Machine-learning estimates, not calculations

2H-MoS2 (P63/mmc), In on Mo's site next to interstitial Ni by ML-predicted HSE06 (remark: shallow levels aren't counted) -> transition level above valence band (0/-1) 0.07 eV
low quartz (SiO₂), defect pair of an interstitial Fe atom and a Hf-for-Si substitution by ML-HSE06 (remark: shallow levels aren't counted) -> transition level above valence band (+1/0) 4.14 eV
4H-SiC, defect pair of a Se-for-C substitution and a P-for-Si substitution by estimated HSE06 (remark: shallow levels aren't counted) -> transition level above valence band (+3/+2) 1.34 eV
HfZrO4 (Pc), Sr on Hf's site next to interstitial K, an ordered alloy by ML-estimated HSE06 -> binding energy (positive if they attract) (Sr_Hf(-2) + K_i(+1) → Sr_Hf–K_i(-1)) 0.53 eV
tungstenite (WS₂) (P6₃/mmc, no. 194), defect pair of a Hf-for-W substitution and a Br-for-S substitution by ML-HSE06 -> binding energy (positive if they attract) (between neutral defects) 2.1 eV
polar orthorhombic HfO₂ (Pca2₁, no. 29), defect pair of an interstitial Cr atom and a W-for-Hf substitution by surrogate HSE06 -> binding energy (positive if they attract) (W_Hf(0) + Cr_i(+1) → W_Hf–Cr_i(+1)) 0.71 eV
HfSiO₄ (I4₁/amd, no. 141), defect pair of a Mg-for-Hf substitution and an As-for-Hf substitution by surrogate HSE06 -> binding energy (positive if they attract) (Fermi level at mid-gap) 0.83 eV
rhombohedral LaAlO₃, defect pair of a Si-for-Al substitution and a Se-for-O substitution by ML-predicted HSE06 -> binding energy (positive if they attract) (Fermi level at the conduction band's bottom) 0.19 eV